Surrogate-model predictions for possibly hypothetical materials (not first-principles results)

AlxGa1−xAs (x = 0.125)/ZnxMg1−xSe (x = 0.875), pseudomorphic on In0.8125Al0.1875P(110)
functional: ML-HSE06 + spin-orbit coupling
remark: this method failed a lab check
electron barrier from the first layer into the second: 0.2 eV

InxGa1−xAs (x = 0.9375)/HgxCd1−xSe (x = 0.0625), pseudomorphic on AlAs0.4375Sb0.5625(110)
functional: ML-HSE06 + spin-orbit coupling
remark: this method failed a lab check
electron barrier from the first layer into the second: 0.1 eV

Al0.8125Ga0.1875P/In0.5Ga0.5P on GaP(001)
functional: ML-HSE06 + spin-orbit coupling
remark: this method failed a lab check
electron barrier from the first layer into the second: 0.3 eV

In0.1875Ga0.8125As/In0.5625Al0.4375As0.0625P0.9375 on GaAs(001)
functional: ML-HSE06 + spin-orbit coupling
remark: this method failed a lab check
electron barrier from the first layer into the second: 0.4 eV

In0.3125Al0.6875As0.1875P0.8125/InxAl1−xAs (x = 0.6875), pseudomorphic on In0.3375Al0.6625As(110)
functional: ML-HSE06 + spin-orbit coupling
remark: this method failed a lab check
electron barrier from the first layer into the second: -0.3 eV

InAs1−xPx (x = 0.6875)/AlP1−xSbx (x = 0.625), pseudomorphic on GaP0.25Sb0.75(110)
functional: ML-HSE06 + spin-orbit coupling
remark: this method failed a lab check
electron barrier from the first layer into the second: 0.7 eV

In0.875Al0.125As0.9375P0.0625/ZnxCd1−xS (x = 0.375), pseudomorphic on InP(110)
functional: ML-HSE06 + spin-orbit coupling
remark: this method failed a lab check
electron barrier from the first layer into the second: 0.0 eV

In0.625Al0.25Ga0.125P/AlxGa1−xAs (x = 0.5625), pseudomorphic on AlAs(001)
functional: ML-HSE06 + spin-orbit coupling
remark: this method failed a lab check
electron barrier from the first layer into the second: 0.1 eV

InxGa1−xSb (x = 0.3125)/In0.0625Al0.4375Ga0.5As0.5Sb0.5, pseudomorphic on InP(001)
functional: ML-HSE06 + spin-orbit coupling
remark: this method failed a lab check
electron barrier from the first layer into the second: 0.2 eV

CdS0.3125Se0.5625Te0.125/InxGa1−xSb (x = 0.3125), pseudomorphic on InP(001)
functional: ML-HSE06 + spin-orbit coupling
remark: this method failed a lab check
electron barrier from the first layer into the second: 0.6 eV

Al0.5625Ga0.4375As0.1875Sb0.8125/CdS, pseudomorphic on InAs(001)
functional: ML-HSE06 + spin-orbit coupling
remark: this method failed a lab check
electron barrier from the first layer into the second: -1.0 eV

In0.5625Al0.1875Ga0.25As/In0.1875Al0.8125As0.5625Sb0.4375, pseudomorphic on In0.0625Ga0.9375Sb(001)
functional: ML-HSE06 + spin-orbit coupling
remark: this method failed a lab check
electron barrier from the first layer into the second: 0.9 eV

GaAs1−xSbx (x = 0.6875)/Hg0.375Mg0.625S0.8125Te0.1875, pseudomorphic on InP(001)
functional: ML-HSE06 + spin-orbit coupling
remark: this method failed a lab check
electron barrier from the first layer into the second: -0.4 eV

ZnxMg1−xS (x = 0.125)/AlxGa1−xAs (x = 0.25), pseudomorphic on GaAs(110)
functional: ML-HSE06 + spin-orbit coupling
remark: this method failed a lab check
electron barrier from the first layer into the second: -0.2 eV

In0.1875Ga0.8125As0.6875Sb0.3125/In0.1875Al0.75Ga0.0625As0.8125Sb0.1875, pseudomorphic on InP(110)
functional: ML-HSE06 + spin-orbit coupling
remark: this method failed a lab check
electron barrier from the first layer into the second: 0.6 eV

HgxZn1−xTe (x = 0.125)/InxAl1−xAs (x = 0.5), pseudomorphic on InAs(110)
functional: ML-HSE06 + spin-orbit coupling
remark: this method failed a lab check
electron barrier from the first layer into the second: -0.9 eV

InxAl1−xN (x = 0.0625)/AlxGa1−xN (x = 0.25), pseudomorphic on GaN(0001)
functional: ML-HSE06 + spin-orbit coupling
remark: this method failed a lab check
electron barrier from the first layer into the second: -0.7 eV

In0.8125Al0.1875P0.875Sb0.125/InP on InP(001)
functional: ML-HSE06 + spin-orbit coupling
remark: this method failed a lab check
electron barrier from the first layer into the second: -0.2 eV

ZnSe/In0.5Ga0.5As0.1875P0.8125, pseudomorphic on GaAs(110)
functional: ML-HSE06 + spin-orbit coupling
remark: this method failed a lab check
electron barrier from the first layer into the second: 0.0 eV

Al0.4375Ga0.5625As0.4375Sb0.5625/CdxMg1−xS (x = 0.125), pseudomorphic on GaAs(001)
functional: ML-HSE06 + spin-orbit coupling
remark: this method failed a lab check
electron barrier from the first layer into the second: 0.0 eV

MgS0.1875Se0.8125/InP on InP(001)
functional: ML-HSE06 + spin-orbit coupling
remark: this method failed a lab check
electron barrier from the first layer into the second: -0.8 eV

In0.9375Ga0.0625As0.25P0.75/Cd0.375Mg0.625S0.625Se0.125Te0.25, pseudomorphic on InP(001)
functional: ML-HSE06 + spin-orbit coupling
remark: this method failed a lab check
electron barrier from the first layer into the second: 0.5 eV

MgS1−xSex (x = 0.625)/CdS, pseudomorphic on Al0.875Ga0.125As(001)
functional: ML-HSE06 + spin-orbit coupling
remark: this method failed a lab check
electron barrier from the first layer into the second: -1.3 eV

In0.25Ga0.75As0.1875Sb0.8125/MgSe1−xTex (x = 0.25), pseudomorphic on InP(001)
functional: ML-HSE06 + spin-orbit coupling
remark: this method failed a lab check
electron barrier from the first layer into the second: 0.5 eV